Learned estimates of DFT results for materials that may not exist (not calculations).

Formula	Symmetry	System	Functional	Remark	Result
Gd contact on InAs(110)	-	-	ML-DFT (r2SCAN)	-	areal energy density of the interface -3.53 J/m^2
amorphous Mg51Si36Al13 oxide	-	-	an ML model of a learned potential	-	mass density (ρ) 2.71 g cm⁻³
bcc Mo(110)/orthorhombic BiInO3(100)	-	-	ML-r2SCAN+rVV10 with HSE06 band edges	this method failed a lab check	electron Schottky barrier 1.52 eV
a-Si0.59Y0.36Ti0.05O1.463N0.238	-	-	an ML model of a learned potential	-	mass density (ρ) 3.55 g cm⁻³
ZrMn/HfO2, with 4.5 interfacial O atoms per nm²	-	-	ML-DFT (r2SCAN)	a learned potential made the glass	rigid work of separation 3.57 J/m^2
Fd-3m LaPt2(111) on I4/mcm Hf2Si(101)	-	-	ML-r2SCAN+rVV10	this method failed a lab check	interfacial work of separation 3.28 J/m^2
a-Ge29Si51N20 (density 2.268 g/cm³)	-	-	ML-r2SCAN+rVV10	a learned potential made the glass	modulus of elasticity in tension 118 GPa
junction between PbHf0.75Sn0.25O3 and LaGa0.5In0.5O3, pseudomorphic on SrSnO3(001)	-	-	an ML model of a dielectric-dependent hybrid + SOC	this method failed a lab check	valence band offset of PbHf0.75Sn0.25O3 with respect to LaGa0.5In0.5O3 0.79 eV
Sn4 V6 Y1 (0001) surface	R-3m, rhombohedral	-	ML-DFT (r2SCAN)	-	surface energy γ 1.40 J/m^2
K3 O5 Re1	P-1, triclinic	-	ML-DFT (r2SCAN)	-	optical permittivity ε_opt 2.72
TlAlF4 (thallium tetrafluoroaluminate)	C2/c, monoclinic	-	ML-hybrid DFT (HSE06)	-	optical permittivity ε_opt 2.72
Be3 Cd3 Mg1 S6 Te2 Zn1 (110) surface	Pmc2_1, orthorhombic	from the bulk band edges	ML-r2SCAN+rVV10	-	IP 5.86 eV
corundum-structured Ga2O3(0001) with a RuAl(110) overlayer	-	-	ML-r2SCAN+rVV10	this method failed a lab check	interfacial work of separation 1.50 J/m^2
Mo3 Nb6 Se3 Te7	C2/m, monoclinic	-	ML-r2SCAN+rVV10	without LO-TO splitting	highest phonon wavenumber at q = 0 (without LO–TO splitting) 304 cm-1
O5 Si1 Sr1 Ti1	C2/c, monoclinic	Ge_Si, at the allowed chemical potentials that minimize its formation energy	ML-r2SCAN with HSE06 band edges	further charges may be stable	defect formation enthalpy with the Fermi energy at midgap 0.24 eV
C2 Ga1 Ti4	P6_3/mmc, hexagonal	-	ML-DFT (r2SCAN)	-	predicted band-gap energy 0.00 eV